A fitted model's guesses for possibly hypothetical materials (not simulated directly)

IrIn2O5 (space group C2/m) | ML-hybrid DFT (HSE06) | predicted band-gap energy (incl. SOC) 0.93 eV
Cu4CoY3 (space group P-62c) | ML-DFT (r2SCAN) | J_s 0.010 T
Ca2La (space group C2/m) | ML-DFT (r2SCAN) | real part of the relative permittivity at 633 nm -9.3
Ga0.6875Al0.3125N/Al0.8125In0.1875N heterojunction grown on AlN(0001) | ML-HSE06 + SOC | predicted band gap of the second layer 3.62 eV
Pd8Al4Zr3La (space group R3) | ML-DFT (r2SCAN) | reflectivity for light of wavelength 550 nm 47.4 %
Rb3NpSe4 (space group P2/c) | ML-r2SCAN + SOC | coefficient α of the SOC-induced valence-band spin splitting 0.0000 eV Å
CuFeLa2Ge4 (space group Amm2) | ML-DFT (r2SCAN) | lowest-energy plasmon 14.6 eV
AgMg3Sr4 (space group Pmm2) | ML-DFT (r2SCAN) | reflectivity for light of wavelength 550 nm 67.5 %
Co9MgY2 (space group R3m) | ML-DFT (r2SCAN) | perceptual lightness L* 81.8
GeF2 (space group Fd-3m) | ML-DFT (r2SCAN) | calculated density 3.47 g/cm³
Sn3AuRh4Ca2 (space group P-4m2) | ML-DFT (r2SCAN) | interband imaginary permittivity ε″ at 0.5 eV 70
GaBa3Na3P4 (space group P63mc) | ML-DFT (r2SCAN) | longitudinal piezoelectric e constant maximised over direction 0.28 C/m2
V2HfO5 (space group P-1) | ML-DFT (r2SCAN) | J_s 0.002 T
Li2Ge2O5 (space group Ima2) | ML-DFT (r2SCAN) | elastic modulus (E) 168 GPa
NiV3Ti2KO11 (space group Pmc21) | ML-r2SCAN+U | minimal lattice thermal conductivity (k_min) 1.47 W/(m K)
(110) Mo3W surface (space group Cmcm) | ML-DFT (r2SCAN) | scalar surface stress ½ Tr f (positive if tensile) 3.26 N/m
PtNa2Cl3F (space group Amm2) | ML-r2SCAN+rVV10 | gap to the next-higher conduction band 3.32 eV
Al10Si3Ge2Se5 (space group P21/c), Si on the Se site | ML-r2SCAN, against HSE06's band edges | ionisation energy of the defect's deepest level with respect to the closer band edge 0.66 eV
Zn4Mg4La3 (space group Immm) | ML-DFT (r2SCAN) | elastic constant C12 43 GPa
Al2ZnSiN4 (space group I-4) | ML-DFT (r2SCAN) | cohesive energy (E_coh) 5.36 eV/atom
Zn3Be2Zr (space group P6/mmm) | ML-DFT (r2SCAN) | longitudinal sound velocity 6.26 km s⁻¹
CuPt2In (space group I4/mmm) | ML-DFT (r2SCAN) | ν 0.355
Fe3Nb2Sc15 (space group Pnma) | ML-DFT (r2SCAN) | width of the hyperbolic frequency range 0.000 eV
IrS2O8 (space group P-1) | ML-r2SCAN+U+rVV10 | shear wave velocity 1.93 km s⁻¹
Ru14GaCrTa7Y7 (space group I4mm) | ML-DFT (r2SCAN) | real part of the relative permittivity at 633 nm 8.6
Zr3Ir on H-terminated diamond(111) | ML-r2SCAN with HSE06 band edges (remark: this method failed a lab check) | barrier height Φ_Bp 1.26 eV
PtRu2Sc3 (space group P4/mmm) | ML-DFT (r2SCAN) | Fermi-level density of states 0.383 per eV per atom
cubic Cu3NbSe4 (100) on a cubic BaSnO3 (100) substrate, coincidence cell 2 | ML-r2SCAN+rVV10 | shortest nearest-neighbour distance across the interface 1.92 Å
AsON (space group P21/c) | ML-DFT (r2SCAN) | m*_pol (electron) 0.89 m0
VInNa2F8 (space group Pmmm) | ML-hybrid DFT (HSE06) | predicted minimum direct band gap 3.61 eV
Zr8Hf (space group I4/mmm) | ML-DFT (r2SCAN) | real part of the relative permittivity at 633 nm -6.0
AgLaSi (space group P-62m) | ML-DFT (r2SCAN) | longitudinal sound velocity 4.45 km s⁻¹